According to ML-r2SCAN, Al$_3$Ta/HfO$_2$ (remark: a learned potential made the glass) has a work of adhesion W$_{ad}$ for rigid separation of 2.0 J/m^2.
At the ML-r2SCAN level, Rb$_2$ZnGa$_2$SiAs$_6$ (space group Pmn2$_1$) shows an ε$_∞$ (r2SCAN) of 9.
According to ML-r2SCAN+rVV10, Sn$_7$H$_7$N$_5$O$_3$ (space group P-1) has a conduction-band effective mass of 0.5 m_0.
According to ML-r2SCAN, NiRh$_2$Ag$_2$ (space group R-3m) has an incompressibility of 164 GPa.
According to ML-r2SCAN, SrNbPO6 (space group P312) has an incompressibility of 116 GPa.
At the ML-HSE06 level, RbMg$_4$As$_2$P (space group P4/mmm) shows a predicted energy gap of 1.9 eV.
According to ML-HSE06 + SOC, the interface of InGaAs (In fraction 0.25) with AlGaSb (Al fraction 0.6875) (substrate: InP(001)) (remark: this method failed a lab check) has a valence band offset of In$_{0.25}$Ga$_{0.75}$As with respect to Al$_{0.6875}$Ga$_{0.3125}$Sb of -0.5 eV.
At the ML-r2SCAN with HSE06's shift level, amorphous Fe65La23Zn12 oxide (remark: a learned potential made the glass; this method failed a lab check) shows a predicted Tauc gap of 4.0 eV.
At the ML-PBEsol level, Ti$_2$WIn (space group Fm-3m) shows a room-temperature resistivity of 31 μΩ cm.
According to ML-RPBE, a Zr$_3$Ta$_2$Sn$_3$(10-10) slab (space group P6$_3$/mcm) has a DFT-RPBE adsorption energy E$_{ads}$ of H of -1.0 eV.
According to an ML model of the study of adsorption in HSE06 (starting from r2SCAN's structures), a Ba$_5$Ga$_5$In(0001) slab (space group P-6m2) has a NH$_3$ adsorption energy (HSE06) of -0.5 eV.
According to ML-r2SCAN, a stack with a mixed oxide of barium (50%) and molybdenum (50%) between amorphous SiO$_2$ and amorphous HfO$_2$ (remark: a learned potential made the glass; this method failed a lab check; the HfO2 is largely crystalline) has a gate threshold voltage shift of -0.85 V.
According to ML-r2SCAN+rVV10, Sr$_3$CaSe$_4$ (space group Pnma) (at 300 K) has an isotope-pure lattice thermal conductivity (LTC) of 5 W/mK.
According to ML-r2SCAN+D3, amorphous As19Sb17Ge46Te18 (remark: a learned potential made the glass) has an energy of formation of 0.0 eV/atom.
At the ML-r2SCAN+rVV10 with HSE06 band edges level, CuZn (110) on top of ZrO$_2$ (−111) (baddeleyite structure) shows an E$_c$ − E$_F$ at the interface of 1.5 eV.
According to ML-r2SCAN+rVV10 with HSE06 band edges, a Li substitutional on Cd (LiCd) in AgCd$_2$InS$_4$ (space group I-42m) (in the growth that favours it most) (remark: further charges may be stable) has a formation energy for E$_F$ in the middle of the band gap of 0.4 eV.
At the ML-HSE06 + SOC level, the interface of AlAs with In$_{0.5}$Al$_{0.375}$Ga$_{0.125}$P (substrate: In$_{0.5625}$Al$_{0.4375}$P(110)) (remark: this method failed a lab check) shows a conduction band offset of In$_{0.5}$Al$_{0.375}$Ga$_{0.125}$P with respect to AlAs of 0.1 eV.
According to ML-HSE06, Sr$_3$NbAs$_3$O (space group Pnma) has a high-frequency relative permittivity of 6.8.
At the ML-r2SCAN with HSE06 band edges level, TaNi$_3$ on CdTe (001) (remark: this method failed a lab check) shows an E$_c$ − E$_F$ at the interface of 0.5 eV.
At the ML-HSEsol level, Ag3TaTe3Se (space group R3m) shows a low-frequency dielectric constant of 6.2.
According to ML-r2SCAN, gadolinium oxytelluride (space group C2) has a hole effective mass of 0.6 m_0.
According to ML-r2SCAN, the (152) surface of Sc5Hf2Zr3Os10 (space group Immm) has a vacuum work function of 4.0 eV.
At the ML-r2SCAN level, lithium metavanadate (space group R-3) (at 300 K) shows an isotope-pure lattice thermal conductivity (LTC) of 4 W/mK.
According to ML-r2SCAN, Rb$_2$Se$_2$ (space group Immm) has an incompressibility of 13 GPa.
According to ML-G0W0 with spin-orbit coupling, InGa$_2$AlO$_6$ (space group Pna2$_1$) has a predicted energy gap of 4.9 eV.
At the ML-r2SCAN level, Ti12PdC8 (space group P-62m) shows a formation energy per atom of -0.8 eV/atom.
At the ML-HSE06 level, Si$_{0.82}$Ba$_{0.18}$O$_{0.91}$N$_{0.61}$ glass (remark: a learned potential made the glass) shows a predicted bandgap energy with band tails included of 4.2 eV.
At the ML-r2SCAN level, Co5Ge3 (space group C2/c) shows a predicted energy gap of 0.0 eV.
According to ML-r2SCAN, HfO$_2$–B$_2$O$_3$–TiO$_2$ glass (70.1 mol% HfO$_2$, 14.9 mol% B$_2$O$_3$, 14.9 mol% TiO$_2$) (remark: a learned potential made the glass) has a zero-frequency dielectric constant of 16.
At the ML-G0W0 with spin-orbit coupling level, SrAl2O4 (space group Cmcm) shows a predicted energy gap of 6.8 eV.
According to ML-r2SCAN, K$_2$Y$_3$NiO$_4$N$_2$ (space group P2$_1$3) has a predicted energy gap of 1.0 eV.
According to ML-HSE06, antisite S on the Mg sublattice (SMg) in Li$_2$MgSnS$_4$ (space group I-4) (remark: further charges may be stable) has an acceptor ionization energy (0/-) of 2.4 eV.